ML estimates for materials that may not exist.

ML-r²SCAN gives AgAlO2 (R-3m, rhombohedral) (remark: without LO-TO splitting) a top optical phonon of 748 cm⁻¹.

ML-rev-vdW-DF2 predicts that Bi3SbAs2 (C2/c) has an energy of formation of 0.03 eV per atom.

ML-r²SCAN predicts that CaCu3GaSiTe8Zn2 (P-4, tetragonal) (temperature: 300) has a mean lattice thermal conductivity with one isotope of each element at 300 K by the Boltzmann equation in r2SCAN of 1.71 W/(m K).

ML-r²SCAN predicts that GdHfNO2 (I2_12_12_1, orthorhombic) (remark: without LO-TO splitting) has a top optical phonon of 756 cm⁻¹.

ML-r2SCAN with hybrid band edges gives a-Sc0.8Ga0.2O1.29N0.14 in contact with InSb (remark: a learned potential made the glass; this method failed a lab check) an electron barrier of 2.93 eV.

ML-HSE06 gives Ba3GaTaO7 (I4mm) an energy of formation of -2.81 eV per atom.

ML-r²SCAN gives a crystalline Ti3HfN4 electrode on a-ZrO2 (remark: a learned potential made the glass) a unrelaxed work of separation of 2.23 J/m².

ML-r2SCAN+U predicts that Nb2O53Ti24 (C2, monoclinic) has a predicted band gap of 2.51 eV.

ML-r²SCAN predicts that the AcAs2B4Y(105) surface (I4_1/amd, tetragonal) has an adsorption energy of NH3 by r2SCAN of -1.30 eV.

ML-r²SCAN gives Ge5Sc6Sr (Immm, orthorhombic) a predicted band gap of 0.00 eV.

ML-r2SCAN+rVV10 gives the Be4La4O44Pb9Si8(010) surface (P-1, triclinic) an ionization potential of 7.00 eV.

ML-r2SCAN+rVV10 gives ordered YScTa0.5Nb0.5FeS6 (I-4m2, tetragonal) a bulk modulus of 82 GPa.

an ML model of the study of a defect (r2SCAN, against HSE06's band edges) predicts that the Tl_Si defect in ordered Cd0.5Zn0.5SiP2 (I-4, tetragonal) (remark: further charges may be stable) has a defect's formation energy in mid-gap, under the growth that favours it of 1.08 eV.

ML-r²SCAN predicts that orthorhombic Mo2O8Zr has an electronic permittivity of 3.56.

ML-HSE06+D3 gives Au2CdSe4Si (I-42m, tetragonal) an energy of formation of -0.27 eV per atom.

ML-r2SCAN with hybrid band edges gives a-Si0.6Sc0.4O1.8 in contact with ML WS2 (remark: a learned potential made the glass; this method failed a lab check) an electron barrier of 2.28 eV.

ML-r²SCAN gives a dilute Sr solute in Cu (Fm-3m) a heat of solution from its element of 2.96 eV.

ML-r2SCAN+rVV10 gives the (001) surface of In4As4SIBr9 (P-421c) a surface energy of 0.16 J/m².

ML-r²SCAN predicts that the Au2Ba5Zn5(001) surface (C2/m, monoclinic) has a surface energy of 0.44 J/m².

ML-r²SCAN gives Ag4CaO8Se4W3 (C2/c, monoclinic) an electronic permittivity by r2SCAN of 5.52.

ML-r²SCAN predicts that the Se14V5W3(11-20) surface (R3, rhombohedral) has a work function of 5.12 eV.

ML-r2SCAN+rVV10 with HSE06 band edges gives an In(101) [I4/mmm] contact on PtO2(110) [Pnnm] (remark: this method failed a lab check) an electron barrier of 0.89 eV.

ML-r2SCAN+rVV10 predicts that ML GaSe/Ir(111) has a unrelaxed work of separation of 0.88 J/m².

ML-r2SCAN+rVV10 with HSE06 band edges gives ML PdSe2/Ni(100) (remark: this method failed a lab check) an electron barrier of 1.03 eV.